formula & symmetry & method & remark & result \\
\hline
Ba2AgZn3Ga4 & P-4m2 & ML-DFT (r2SCAN) & - & Debye temperature θD 246 K \\
Ni (111) coating on Y₂Si₂O₇ (111) & - & ML-r2SCAN+rVV10 & this method failed a lab check & wetting angle θ 125 ° \\